Within ML-r2SCAN meta-GGA, a neutral Ni vacancy in Ni3GaN (Pm-3m) (Ni-rich) is found to have a formation enthalpy of 0.1 eV.
The point defect Vac$_\text{Se}$[0] in CdIr$_{2}$Se$_{4}$ (Fd$\bar{3}$m, #227) (Se-rich) was studied in ML-r2SCAN meta-GGA, where its formation enthalpy equals 3.0 eV.